ML-r2SCAN+rVV10 gives two-layer Cd(OH)2 (remark: this method failed a lab check) a work of separation of 0.549 J/m2.

ML-r2SCAN predicts that FePdCo4 (P4/mmm) has a bulk modulus K of 198 GPa.

ML-r2SCAN+rVV10 gives the Na–Cd antisite pair in Na2CdSnTe4 (I-42m) (charge: 0) a formation energy of a pair of neighbouring anti-site defects of 0.64 eV.

ML-r2SCAN gives AlN (000-1) contacted by NbNi3 an interfacial energy of 2.45 J/m2.

ML-r2SCAN gives MgNi2Si2 (I4/mmm) a Drude plasma energy ħΩ_p of 5.76 eV.

ML-RPBE predicts that the (10-11) facet of S3Te2 (R32) has a RPBE-calculated sulfur adsorption energy ΔE_S* of 0.65 eV.

ML-r2SCAN gives Ga2AsSb (001) contacted by PdSn an interfacial energy of 0.67 J/m2.

ML-r2SCAN predicts that the (011) facet of HoBiS3 (Pnma) (remark: 4f levels left out) has an ionization energy of 5.83 eV.